Surrogate-model predictions

According to surrogate HSE06, the first-neighbour pair formed by an extra C atom between lattice sites and one As atom in place of a host Si atom in zinc-blende SiGe (an ordered alloy) (remark: shallow levels aren't counted) has a 0/-1 ionization level above the VBM of 0.66 eV.

According to estimated HSE06, a nearest-neighbor pair of Se in place of one O atom and an In_Ga substitution in beta-Ga2O3 (remark: shallow levels aren't counted) has a transition level above valence band (+4/+2) of 0.66 eV.

At the estimated HSE06 level, a nearest-neighbor pair of a Mg atom occupying a Zn site and substitutional Li on the Zn sublattice in zinc-blende ZnTe (remark: shallow levels aren't counted) shows an energy of the 0/-1 transition above the valence band top of 0.01 eV.

At the ML-predicted HSE06 level, the nearest-neighbour configuration of a single Na atom replacing La and O substituting for La in rhombohedral LaAlO3 (remark: shallow levels aren't counted) shows a location of ε(-4/-5) above the valence band edge of 3.76 eV.

At the ML-HSE06 level, the Be_Zr-Si_Hf complex in Hf0.5Zr0.5O2 in hafnia's polar orthorhombic form, with Hf and Zr in alternate (001) planes (remark: shallow levels aren't counted) shows a ε(0/-2) referenced to the valence band edge of 1.53 eV.

According to ML-HSE06, a complex of S at a C site and substitutional Te on the C sublattice in C (Fd-3m) (remark: shallow levels aren't counted) has a transition level above valence band (0/-1) of 4.43 eV.

At the estimated HSE06 level, one K atom in an interstitial position in the first coordination shell of Ni occupying one Ga site in wurtzite GaN (remark: shallow levels aren't counted) shows a position of the +1/0 level above the VBM of 0.47 eV.

At the ML-estimated HSE06 level, one P atom in place of a host Zr atom next to a single Ge atom replacing Zr in monoclinic ZrO2 (P21/c) (remark: shallow levels aren't counted) shows an energy of the +2/+1 transition above the valence band top of 0.61 eV.

According to ML-HSE06, a single Fe interstitial and Cd occupying one In site on neighbouring sites in bixbyite In2O3 (remark: shallow levels aren't counted) has a E(+1/0) − E_VBM of 2.37 eV.

At the ML-estimated HSE06 level, one F atom in place of a host As atom and P substituting for Ga on neighbouring sites in zinc-blende GaAs (remark: shallow levels aren't counted) shows a +2/0 ionization level above the VBM of 0.62 eV.

At the surrogate HSE06 level, the nearest-neighbour pair of Mg substituting for Si and a single F interstitial in 4H-SiC (remark: shallow levels aren't counted) shows a +1/0 ionization level above the VBM of 0.52 eV.

At the surrogate HSE06 level, one Mg atom in place of a host La atom with Mg on the La sublattice as its nearest neighbour in hexagonal La2O3 (P-3m1) (remark: shallow levels aren't counted) shows a transition level above valence band (0/-2) of 1.11 eV.

At the surrogate HSE06 level, substitutional manganese on the zirconium sublattice next to a Ti_Zr substitution in zircon (ZrSiO4) (remark: shallow levels aren't counted) shows a thermodynamic charge transition level (0/-1) from the valence band of 2.48 eV.

According to ML-predicted HSE06, a single S atom replacing O directly beside Zr substituting for Y in cubic Y2O3 (remark: shallow levels aren't counted) has a +1/0 ionization level above the VBM of 4.89 eV.

According to ML-HSE06, the As_O-Na_Zn complex in wurtzite ZnO (remark: shallow levels aren't counted) has a ε(+2/+1) − E_V of 0.97 eV.

According to ML-predicted HSE06, an extra Cr atom between lattice sites as a nearest neighbour of the Si_Hf substitutional defect in polar orthorhombic HfO2 (remark: shallow levels aren't counted) has an energy of the -2/-3 transition above the valence band top of 5.53 eV.